Surrogate-model predictions

Q: What does ML-predicted r2SCAN+rVV10 give for a GaSb (110)/SrCl₂ (110) junction?
A: The ideal work of separation is 0.3 J/m2.

Task: estimate the ML-predicted r2SCAN+rVV10 result for a PtP₂ (100)/orthorhombic BaTiO₃ (100) junction.
Answer: ideal work of separation 1.3 J/m2

Task: estimate the ML-predicted r2SCAN+rVV10 result for an α-W (110)/As₂Te₃ (001) junction (remark: this method failed a lab check: work of separation).
Answer: ideal work of separation 2.7 J/m2

Task: estimate the ML-predicted r2SCAN+rVV10 result for a MoB (001)/Mg₃NF₃ (100) junction (remark: this method failed a lab check: work of separation).
Answer: ideal work of separation 1.1 J/m2

Q: What does ML-predicted r2SCAN+rVV10 give for Pnnm CrB4(101) on I4/mcm Cr5B3(101)?
A: The ideal work of separation is 4.7 J/m2.

Task: estimate the ML-predicted r2SCAN+rVV10 result for Cu₃Au (111) on MoO₂ (−101) (remark: this method has passed no lab check, and failed one on pairs that react).
Answer: ideal work of separation 1.2 J/m2

Task: estimate the ML-predicted r2SCAN+rVV10 result for a SrO (100)/CuBSe₂ (110) junction.
Answer: ideal work of separation 0.3 J/m2

Task: estimate the ML-predicted r2SCAN+rVV10 result for a HoAs (100)/TiB₂ (10-11) junction.
Answer: ideal work of separation 1.9 J/m2

Task: estimate the ML-predicted r2SCAN+rVV10 result for a PrPt₂ (110)/SiC₂N₄ (110) junction (remark: this method failed a lab check: work of separation).
Answer: ideal work of separation 1.2 J/m2

Q: What does ML-predicted r2SCAN+rVV10 give for P21/c Co2Al9(101) on Fm-3m Cs2PtCl6(111) (remark: this method failed a lab check: work of separation)?
A: The ideal work of separation is 0.8 J/m2.

Q: What does ML-predicted r2SCAN+rVV10 give for a MgPd (100)/Sr₂SnS₄ (100) junction (remark: this method failed a lab check: work of separation)?
A: The ideal work of separation is 1.1 J/m2.

Q: What does ML-predicted r2SCAN+rVV10 give for Fd-3m Bi2Ru2O7(111) on Pm-3m MgAg(111)?
A: The ideal work of separation is 2.6 J/m2.

Q: What does ML-predicted r2SCAN+rVV10 give for Rh (001) on LaScO₃ (010) (remark: this method failed a lab check: a work of adhesion's change between two substrates)?
A: The ideal work of separation is 1.7 J/m2.

Q: What does ML-predicted r2SCAN+rVV10 give for a ZrRh₃ (110)/Sc₂C (0001) junction?
A: The ideal work of separation is 3.9 J/m2.

Q: What does ML-predicted r2SCAN+rVV10 give for P6/mmm TiB2(10-12) on Pm-3m RbCaF3(110) (remark: this method failed a lab check: work of separation)?
A: The ideal work of separation is 1.3 J/m2.

Q: What does ML-predicted r2SCAN+rVV10 give for a fcc Co (111)/ZrMo₂ (100) junction?
A: The ideal work of separation is 4 J/m2.

Q: What does ML-predicted r2SCAN+rVV10 give for Fd-3m LiGa(111) on Pm-3m AuZn(111)?
A: The ideal work of separation is 2.2 J/m2.

Task: estimate the ML-predicted r2SCAN+rVV10 result for a BaNbO₃ (100)/HfSiO₄ (110) junction (remark: this method failed a lab check: work of separation).
Answer: ideal work of separation 1.1 J/m2

Task: estimate the ML-predicted r2SCAN+rVV10 result for a Cu (111)/LiTl (100) junction.
Answer: ideal work of separation 1.9 J/m2

Q: What does ML-predicted r2SCAN+rVV10 give for a Co₂B (110)/ScTe (10-10) junction?
A: The ideal work of separation is 2.5 J/m2.

Task: estimate the ML-predicted r2SCAN+rVV10 result for an Al (100)/LaSeF (10-14) junction (remark: this method failed a lab check: work of separation).
Answer: ideal work of separation 0.8 J/m2

Task: estimate the ML-predicted r2SCAN+rVV10 result for Pnnm NiSb2(010) on I4/mmm K2HgO2(110) (remark: this method failed a lab check: work of separation).
Answer: ideal work of separation 0.5 J/m2

Task: estimate the ML-predicted r2SCAN+rVV10 result for a Nb₃Ge (110)/Mg₃Nb₆O₁₁ (11-20) junction (remark: this method failed a lab check: work of separation).
Answer: ideal work of separation 2.9 J/m2

Q: What does ML-predicted r2SCAN+rVV10 give for a V₂O₅ (001)/CaAgAs (0001) junction?
A: The ideal work of separation is 1.6 J/m2.

Task: estimate the ML-predicted r2SCAN+rVV10 result for a LaOBr (001)/MgGeAs₂ (001) junction.
Answer: ideal work of separation 0.4 J/m2

Task: estimate the ML-predicted r2SCAN+rVV10 result for a Ti₄O₅ (100)/Ni₂Ge (100) junction.
Answer: ideal work of separation 2.7 J/m2

Task: estimate the ML-predicted r2SCAN+rVV10 result for Zr (0001) on ε-TaN-structured TaN (11−20) (remark: this method has passed no lab check, and failed one on pairs that react).
Answer: ideal work of separation 4.1 J/m2

Q: What does ML-predicted r2SCAN+rVV10 give for a Ru (0001)/KTbS₂ (10-14) junction (remark: this method failed a lab check: work of separation)?
A: The ideal work of separation is 1.7 J/m2.

Task: estimate the ML-predicted r2SCAN+rVV10 result for a TaN (10-10) (P-62m)/SrAg₅ (0001) junction.
Answer: ideal work of separation 3.1 J/m2

Q: What does ML-predicted r2SCAN+rVV10 give for Pm-3m ScAl3(110) on Fm-3m SrS(100) (remark: this method failed a lab check: work of separation)?
A: The ideal work of separation is 0.6 J/m2.

Q: What does ML-predicted r2SCAN+rVV10 give for a CuAl₂ (110)/Cs₂PtCl₆ (111) junction (remark: this method failed a lab check: work of separation)?
A: The ideal work of separation is 0.7 J/m2.

Q: What does ML-predicted r2SCAN+rVV10 give for a Ti₅Si₄ (001)/HfTe₂ (0001) junction?
A: The ideal work of separation is 1.2 J/m2.